Machine-learning estimates for known or invented materials:

At the ML-hybrid DFT (HSE06) level, monoclinic ordered Cs0.75Rb0.25EuMo2O8 (C2) shows an estimated bandgap of 3.22 eV.
At the ML-r²SCAN+rVV10 with HSE06 band edges level, ML WSi2N4 in contact with ZrN (100) (remark: this method failed a lab check) shows a Schottky barrier height for electrons of -0.05 eV.
At the ML-r²SCAN+U+rVV10 level, monoclinic MnNp7Br16Cl8 (Cm) shows an E_form of -1.97 eV atom⁻¹.
At the ML-DFT (r2SCAN) level, amorphous Hf73Sc19Al8 oxynitride with 50% N (remark: a learned potential made the glass) shows a low-frequency dielectric constant of 23.5.